Surrogate-model predictions

wurtzite AlN [P63mc], Ge_Al substitution next to a Cl_i interstitial by ML-HSE06 (remark: shallow levels aren't counted) → transition level above valence band (+2/+1) 2.46 eV